1. triclinic KH2N10O8S4 [P-1]: ML-DFT-r2SCAN (remark: without LO-TO splitting) highest optical phonon frequency at Γ 2737 1/cm
2. orthorhombic RbTe8O12(TeF6) [Pmmm]: ML-DFT-HSE06 (remark: without LO-TO splitting) highest optical phonon frequency at Γ 792 1/cm
3. orthorhombic Lu7TiNb7SnO24 [Pbca]: ML-r2SCAN+U (remark: without LO-TO splitting) highest optical phonon frequency at Γ 772 1/cm
4. triclinic BaCd2F6 [P1]: ML-r2SCAN+U (remark: without LO-TO splitting) highest optical phonon frequency at Γ 413 1/cm
5. rhombohedral RbZr2(NbO4)3 [R-3c]: ML-DFT-r2SCAN (remark: without LO-TO splitting) highest optical phonon frequency at Γ 951 1/cm
6. triclinic Ba3P2O8 [P-1]: ML-r2SCAN+U (remark: without LO-TO splitting) highest optical phonon frequency at Γ 1082 1/cm
7. trigonal LaRuSbO6 [P312]: ML-DFT-r2SCAN (remark: without LO-TO splitting) highest optical phonon frequency at Γ 680 1/cm
8. orthorhombic MgCd2Te3 [Imm2]: ML-r2SCAN+rVV10 (remark: without LO-TO splitting) highest optical phonon frequency at Γ 252 1/cm
9. rhombohedral Sr2ScMn2CoBi2O12 [R3]: ML-r2SCAN+U (remark: without LO-TO splitting) highest optical phonon frequency at Γ 713 1/cm
10. monoclinic MgTe3O8 [C2/c]: ML-DFT-r2SCAN (remark: without LO-TO splitting) highest optical phonon frequency at Γ 781 1/cm
11. Sr5V3O12Cl [P63/m]: ML-DFT-r2SCAN (remark: without LO-TO splitting) highest optical phonon frequency at Γ 913 1/cm
12. AgSb2S3Cl [P21/m]: ML-DFT-r2SCAN (remark: without LO-TO splitting) highest optical phonon frequency at Γ 325 1/cm
13. Y5GaSb3 [P63/mcm]: ML-DFT-r2SCAN (remark: without LO-TO splitting) highest optical phonon frequency at Γ 210 1/cm
14. monoclinic LaBeB3O7 [Pc]: ML-DFT-r2SCAN (remark: without LO-TO splitting) highest optical phonon frequency at Γ 1233 1/cm
15. NaLi11P4 [P3m1]: ML-r2SCAN+rVV10 (remark: without LO-TO splitting) highest optical phonon frequency at Γ 495 1/cm
16. K4As2O5 [Cm]: ML-DFT-r2SCAN (remark: without LO-TO splitting) highest optical phonon frequency at Γ 781 1/cm
17. Na2CdO2 [I4/mmm]: ML-DFT-r2SCAN (remark: without LO-TO splitting) highest optical phonon frequency at Γ 555 1/cm
18. tetragonal Ta2Co2GaSb [I-42d]: ML-DFT-r2SCAN (remark: without LO-TO splitting) highest optical phonon frequency at Γ 298 1/cm
19. Li6MgO4 [P42/nmc]: ML-DFT-HSE06 (remark: without LO-TO splitting) highest optical phonon frequency at Γ 724 1/cm
20. Ag3BiF12 [P-1]: ML-PBEsol+U (remark: without LO-TO splitting) highest optical phonon frequency at Γ 583 1/cm
21. NaTmSe2 [R-3m]: ML-DFT-r2SCAN (remark: without LO-TO splitting) highest optical phonon frequency at Γ 196 1/cm
22. tetragonal Ba3MgCd2Ge3Sb6 [I4/m]: ML-r2SCAN+rVV10 (remark: without LO-TO splitting) highest optical phonon frequency at Γ 234 1/cm
23. Al2Pd [Fd-3m]: ML-DFT-r2SCAN (remark: without LO-TO splitting) highest optical phonon frequency at Γ 384 1/cm
24. cubic Ca4Be3Si3O12S [P-43n]: ML-DFT-r2SCAN (remark: without LO-TO splitting) highest optical phonon frequency at Γ 1043 1/cm